ML-r²SCAN predicts that Li₅Dy₄Si₄O₁₆F (space group I4̄) has a largest shear d of 5.0 pC/N. ML-r2SCAN shifted to the HSE06 gap+SOC predicts that LiTmHfSe₄ (space group P4₁22) has an onset of direct absorption at 1 per μm of 2.18 eV. ML-r2SCAN+SOC gives C₁₀H₆CuN₆O₈ (space group P1̄) a r2SCAN gap with the coupling of 1.73 eV. ML-r2SCAN+rVV10 and r2SCAN gives Ba₂Sr₂Ga₂Sb₂Te₅S₅ (space group C2/c) a hole polaron mass of 1.53 m_e. ML-r²SCAN gives ThCo₂O₅ (space group Cmcm) a largest atomic moment of 2.35 μB. ML-r²SCAN gives RaMgWO₅ (space group C2/c) a formation energy with spin-orbit coupling of -2.77 eV/atom. ML-r²SCAN gives PdCr₂Zn₅ (space group I4/mmm) a colour CIELAB (L*) of 80.1. ML-r²SCAN predicts that Zr2Nb2V3Fe2Co3 (space group Amm2) has an interband ε2 (1.25 eV) of 44.9. ML-r2SCAN+rVV10 gives Th2SSe3 (space group Pmn21) a cohesive energy of 6.14 eV/atom. ML-r²SCAN gives SrCaAs₂ (space group C2/c) a transverse sound speed of 2.65 km/s. ML-r²SCAN predicts that Mg₃CdCo₂₀Se₄ (space group P3m1) has a resistivity times mean free path of 20.4 ×10⁻¹⁶ Ω m². ML-r2SCAN+rVV10 predicts that CsPrS₂ (space group P6₃/mmc) has a Debye temperature of 244 K.